{"compound": "Na2NpGeTe4", "space_group": "P2/m", "method": "ML-r²SCAN+rVV10 shifted to the HSE06 gap", "estimated E_onset − Eg [eV]": 0.248}
{"compound": "rhombohedral Ca2NBr", "space_group": "R-3m", "method": "ML-r2SCAN", "equivalent Debye temperature for the first phonon frequency moment [K]": 416}
{"compound": "tetragonal rubidium potassium cadmium fluoride RbKCdF4", "space_group": "I4mm", "method": "ML-r2SCAN", "lattice vibrational free energy at 50 K [meV/atom]": 30.6}
{"compound": "trigonal gallium tantalum oxide GaTaO4", "space_group": "P31m", "method": "ML-r2SCAN", "ωLO,max [1/cm]": 921}